Ti4C2S [Cmcm]; ML-vdW-DF3-opt2; E_form: -1.13 eV/atom
YTi–ZrO2 interface; ML-DFT (r2SCAN) (remark: a learned potential made the glass); W_sep (unrelaxed): 4.51 J/m^2
Co2FeN [Pmm2]; ML-DFT (r2SCAN); predicted bandgap energy: 0.00 eV
BN [P63/mmc], oxygen-on-nitrogen substitution; ML-PBE0 (remark: further charges may be stable); ε(0/+) − Ev: 5.09 eV
Fm-3m LiBr (100) covered by Fm-3m Cu (111); ML-r²SCAN+rVV10 with HSE06 band edges (remark: this method failed a lab check); Schottky barrier to the conduction band: 2.96 eV
Au6Zn7 [R-3m], (10-14) surface; ML-DFT (r2SCAN); WF: 4.51 eV
bilayer CoSeI; ML-r²SCAN+rVV10 (remark: this method failed a lab check); separation work: 0.308 J/m^2
ZnCr2(SO3)4 [Pc]; ML-r²SCAN+U; electron effective mass m*: 5.8 mₑ
CoHo6Pd3Ta3Ti3 [P4/mmm]; ML-DFT (r2SCAN); E_form: -0.30 eV/atom
F-43m BeTe (110)/F-43m ScNiSb (100) interface; ML-r²SCAN+rVV10 (remark: this method failed a lab check); interface separation energy: 1.07 J/m^2
K0.5Ag0.5NbO3/PbHf0.25Ti0.75O3 interface grown on KTaO3(001); an ML model of a dielectric-dependent hybrid + SOC (remark: this method failed a lab check); band offset CBM(second layer) − CBM(first layer): 0.38 eV
crystalline Cr3Ir on amorphous ZrO2 with 7 O/nm² between them; ML-DFT (r2SCAN) (remark: a learned potential made the glass); W_sep (unrelaxed): 2.55 J/m^2